Surrogate-model predictions

compound  symmetry  case  functional  result
monoclinic hafnium oxide  No. 14  defect pair of N in an interstitial position and a Ca-on-Hf substitution (N_i–Ca_Hf)  ML-estimated DFT-HSE06  pair binding energy for Ca_Hf^{2-} + N_i^{-} → (Ca_Hf–N_i)^{3-} (isolated defects minus complex) -0.15 eV
diamond-cubic carbon  No. 227  diffusion of C-site Hf via C vacancies, q = 0  ML-DFT-r2SCAN  migration barrier 8.09 eV
hexagonal lanthanum oxide  No. 164  diffusion of La-site C via La vacancies, q = -2  estimated DFT-r2SCAN  migration barrier 1.93 eV
cubic gallium phosphide  -  defect pair of a W-on-Ga substitution and a Ti-on-Ga substitution (WGa–TiGa)  estimated DFT-HSE06  pair binding energy for Ti_Ga^{0} + W_Ga^{-} → (Ti_Ga–W_Ga)^{-} (isolated defects minus complex) 0.3 eV
wurtzite aluminum nitride  No. 186  Mo hopping between interstitial positions, q = +1  surrogate DFT-r2SCAN  migration barrier 1.86 eV
zinc-blende ZnTe  No. 216  diffusion of Zn-site Mg via Zn vacancies, q = -2  estimated DFT-r2SCAN  migration barrier 1.26 eV
wurtzite ZnO  P63mc  Cl on O's site next to interstitial Be  ML-estimated DFT-HSE06  pair binding energy for neutral pair from neutral constituents (isolated defects minus complex) -0.64 eV
rutile SnO2  P42/mnm  Sc on Sn's site next to Si on O's site  ML-estimated DFT-HSE06  pair binding energy for neutral pair from neutral constituents (isolated defects minus complex) 2.48 eV
bcc molybdenum  No. 229  diffusion of Mo-site Hf via Mo vacancies  ML-estimated DFT-r2SCAN  migration barrier 1.57 eV
Si  Fd-3m  Ru migration by the interstitial mechanism, diamond-cubic, charge +2  surrogate DFT-r2SCAN  migration barrier 1.27 eV
monoclinic HZO  No. 7  defect pair of a Cd-on-Zr substitution and an As-on-O substitution (CdZr–AsO), ordered mixed crystal  ML-predicted DFT-HSE06  pair binding energy for As_O^{5+} + Cd_Zr^{0} → (As_O–Cd_Zr)^{5+} (isolated defects minus complex) 3.7 eV
BN  P63/mmc  Ru migration by the interstitial mechanism, hexagonal, charge 0  ML-predicted DFT-HSE06  migration barrier 0.38 eV
orthorhombic disilicon dinitride oxide  No. 36  Sn hopping between interstitial positions, q = +2  ML-predicted DFT-r2SCAN  migration barrier 0.92 eV
fluorite-type calcium fluoride  No. 225  diffusion of F-site S via F vacancies, q = -2  ML-predicted DFT-HSE06  migration barrier 3.45 eV
4H-silicon carbide  No. 186  defect pair of a Si antisite on the C site and an In-on-C substitution (SiC–InC)  ML-DFT-HSE06  pair binding energy for In_C^{0} + Si_C^{0} → (In_C–Si_C)^{0} (isolated defects minus complex) 0.31 eV
α-germanium  -  defect pair of vanadium at a substitutional site and Sn at a substitutional site  estimated DFT-HSE06  pair binding energy for Sn_Ge^{0} + vanadium_Ge^{+} → (Sn_Ge–vanadium_Ge)^{+} (isolated defects minus complex) 0.17 eV